Estimated by a model fitted to DFT

## α-Al2O3, Be in place of one Al atom paired with La in place of one Al atom
ML-predicted HSE06 results
binding energy (positive if they attract) (Be_Al(0) + La_Al(0) → Be_Al–La_Al(0)): 0.95 eV

## CuAu-I ordered InGaAs2 (space group P-4m2), substitutional Al on the Ga sublattice paired with a Fe interstitial, an ordered alloy
ML-predicted HSE06 results
equilibrium binding energy at the conduction band's bottom: 0.06 eV

## β-Ga2O3 (space group C2/m), B_Ga-Zn_Ga pair
surrogate HSE06 results
stabilization energy of the pair in B_Ga(0) + Zn_Ga(0) → B_Ga–Zn_Ga(0): 0.44 eV

## HfZrO4 (space group Pc), first-neighbour pair formed by Si substituting for Zr and K substituting for Hf, an ordered alloy
estimated HSE06 results
binding energy (positive if they attract) (between neutral defects): 1.74 eV

## crystalline InGaZnO4, with Ga and Zn ordered in rows, complex of substitutional strontium on the gallium sublattice and an extra, interstitial cobalt atom
estimated HSE06 results
charge-conserving binding energy for Sr_Ga(-1) + Co_i(+2) → Sr_Ga–Co_i(+1): 0.96 eV

## monoclinic HfO2 (space group P21/c), Ta occupying one Hf site next to an extra Cu atom between lattice sites
ML-estimated HSE06 results
binding energy, neutral complex from neutral partners: 0.66 eV

## rutile SnO2, substitutional La on the Sn sublattice next to a Li interstitial
surrogate HSE06 results
binding energy with the Fermi level at the conduction band's bottom: 0.59 eV

## C (space group Fd-3m), Ga on C's site next to Ga on C's site
surrogate HSE06 results
binding energy of the pair in charge state 0: 2.65 eV

## wurtzite GaN, Ca on Ga's site next to La on Ga's site
estimated HSE06 results
complex binding energy with E_F at mid-gap: -0.03 eV

## α-quartz SiO2, P on Si's site next to interstitial Na
ML-HSE06 results
binding energy associated with P_Si(-1) + Na_i(-1) → P_Si–Na_i(-2): 0.53 eV

## A-La2O3, substitutional Se on the O site adjacent to the O_La substitutional defect
ML-predicted HSE06 results
binding energy associated with O_La(-4) + Se_O(0) → O_La–Se_O(-4): 1.7 eV

## bulk 2H-WSe2, potassium replacing a tungsten atom next to phosphorus substituting for selenium
surrogate HSE06 results
binding energy (positive if they attract) (K_W(+1) + P_Se(0) → K_W–P_Se(+1)): 1.03 eV

## 2H-AlN, Li on Al's site next to a vacancy of Al
estimated HSE06 results
E_B (neutral): 1.26 eV

## quartz-type GeO2, complex of substitutional S on the O site and a vacant Ge site at nearest-neighbour separation
ML-predicted HSE06 results
binding energy for S_O(0) + v_Ge(0) → S_O–v_Ge(0): 4.75 eV

## silicon, nearest-neighbour configuration of the In-on-Si substitution and Pd occupying one Si site
ML-predicted HSE06 results
binding energy when E_F lies at the conduction band's bottom: 0.3 eV

## 3C-SiC, Te in place of one Si atom beside a P atom occupying a C site
ML-predicted HSE06 results
binding energy (positive if they attract) (P_C(+1) + Te_Si(+2) + e⁻ → P_C–Te_Si(+2)): -0.77 eV